Learned estimates of DFT results for materials that may not exist (not calculations).

ML-r2SCAN gives Mg4FeSe5 (Cm) a mh of 8.5 m₀.
ML-r2SCAN+rVV10 predicts that Ca6ClNPb2 (P-1) has a mh of 0.293 m₀.
ML-r2SCAN predicts that ordered GaSe0.75S0.25 (P63mc) has a mh of 0.44 m₀.
ML-r2SCAN predicts that MgSiTe3 (Pnma) has a mh of 0.77 m₀.
ML-r2SCAN predicts that Y3CuO5 (P-1) has a mh of 4.1 m₀.
ML-HSE06 with spin-orbit coupling where it matters, averaged at 300 K, over all directions predicts that CaWO4 (I41/a) (carriers: holes) has a direction-averaged hole mass from HSE06 of 3.3 m₀.
ML-r2SCAN+U predicts that F6HgRb3 (R-3) has a mh of 19.4 m₀.
ML-r2SCAN+rVV10, averaged at 300 K gives Ca5Sn2Te2 (Cmce) a ⟨mh*⟩ of 0.67 m₀.
ML-r2SCAN+rVV10 gives C2H6NI2 (P-6) a mh of 1.68 m₀.
ML-r2SCAN+rVV10 gives C5H8ClN3 (C2/m) a mh of 5.7 m₀.
ML-r2SCAN gives GeRuTe (P4/ncc) a mh of 0.61 m₀.
ML-r2SCAN+rVV10 gives HfPSe4 (P-42c) a mh of 1.67 m₀.